Predictions of a model fitted to DFT for real and hypothetical materials (not first-principles results)

SrZn4Al3 (P4/mmm)
functional: ML-DFT-r2SCAN
rigidity modulus: 37 GPa

Mn3(PO4)2 (P21/c), (001) facet, from the bulk band edges
functional: ML-DFT-HSE06
E_vac − E_VBM: 7.0 eV

SiO2 with a largely disordered Ca3Mo overlayer
functional: ML-DFT-r2SCAN
remark: a learned potential made the glass; this method failed a lab check
effective work function (EWF): 3.0 eV

CsInS2 (I-42d)
functional: ML-DFT-r2SCAN
remark: without LO-TO splitting
highest-frequency Γ mode without LO–TO splitting: 337 cm-1

PtSn4 on Si(001)
functional: ML-DFT-r2SCAN
interfacial energy σ: 0.7 J/m2

Pd3Sn2S2 (R-3m), (0001) facet
functional: ML-RPBE
adsorption energy of CO calculated with the RPBE functional: -0.3 eV

Hf2Pd2AlSb (I-42d), O at the Sb position (O_Sb)
functional: ML-r2SCAN with HSE06 band edges
remark: further charges may be stable
E(−/0) - E_VBM: 0.3 eV

V2O5 (Cmcm), interstitial Li
functional: ML-DFT-HSE06
remark: further charges may be stable
E(0/+) - E_VBM: 3.0 eV

amorphous Ti70Zr30 oxide
functional: ML-r2SCAN+rVV10
remark: a learned potential made the glass
formation energy relative to the pure elements: -3.4 eV per atom

K8Rb4V3Te12 (P-4m2), at 300 K
functional: ML-r2SCAN+rVV10
isotopically pure lattice thermal conductivity: 0.4 W m⁻¹ K⁻¹

Al2O3 with a crystalline Hf3GaN4 overlayer
functional: ML-DFT-r2SCAN
remark: a learned potential made the glass; this method failed a lab check
effective work function (EWF): 4.8 eV

glassy Al–Y–O (22 at.% Al, 18 at.% Y and 60 at.% O)
functional: ML-r2SCAN+rVV10
remark: a learned potential made the glass
formation energy relative to the pure elements: -3.5 eV per atom

CoSn2/diamond (111) contact
functional: ML-DFT-r2SCAN
interfacial energy σ: 3.4 J/m2

TiFeCuSb (P1)
functional: ML-DFT-r2SCAN
free-carrier plasma frequency: 1.8 eV

Mn7OF18 (P-1)
functional: ML-r2SCAN+U
B_0: 40 GPa

ErMgZn4Al4Ge4 (P-3m1)
functional: ML-DFT-r2SCAN
room-temperature resistivity: 16 μΩ·cm